# Approximate values from a learned model for materials that may not exist (not calculations)

Ti$_{39}$Se$_{20}$S$_{20}$ (Cm, monoclinic), (22$\bar{1}$) facet | ML-r2SCAN | work function Φ 3.80 eV
NaTe$_2$ (P$\bar{3}$m1, trigonal), (01$\bar{1}$2) facet | ML-r²SCAN+rVV10 | work function Φ 4.42 eV
WTc$_4$ (I4/m, tetragonal), (123) facet | ML-r2SCAN | work function Φ 4.64 eV
VNi5Pt2 (Pbam), (041) surface | ML-r2SCAN | work function Φ 5.06 eV
antiperovskite Y$_3$InC, (110) facet | ML-r2SCAN | work function Φ 2.25 eV
Pd8Ni2Al (C2/m), (112) surface | ML-r2SCAN | work function Φ 4.89 eV
SbTe$_3$ (P4/mmm, tetragonal), (001) facet | ML-r²SCAN+rVV10 | work function Φ 4.68 eV
IrMoO$_5$ (P2$_1$/c, monoclinic), (021) facet | ML-r²SCAN+rVV10 | work function Φ 6.64 eV
K$_3$Ga$_4$Bi$_4$ (Immm, orthorhombic), (101) facet | ML-r²SCAN+rVV10 | work function Φ 2.99 eV
BaPdAs (P$\bar{6}$m2, hexagonal), (0001) facet | ML-r²SCAN+rVV10 | work function Φ 1.40 eV
Hf$_3$ZrN$_4$ (Pm$\bar{3}$m, cubic), (110) facet | ML-r2SCAN | work function Φ 2.50 eV
Ba$_2$Ga$_7$Sn (P4mm, tetragonal), (101) facet | ML-r2SCAN | work function Φ 2.97 eV